Estimated by a model fitted to DFT

hexagonal AlB2(0001) with a TaN(10-11) [P-62m] overlayer | ML-estimated r²SCAN+rVV10 | work of separation: 2.9 J/m²
cubic BaMoO3(100) with a rock-salt NbN(100) overlayer | ML-estimated r²SCAN+rVV10 | work of separation: 2.1 J/m²
AgMg(110) coating on C49-type TiSi2(111) | ML-estimated r²SCAN+rVV10 (remark: this method has passed no lab check, and failed one on pairs that react) | work of separation: 1.8 J/m²
orthorhombic LaLuO3(100) with a cubic BaO(100) overlayer | ML-estimated r²SCAN+rVV10 | work of separation: 0.8 J/m²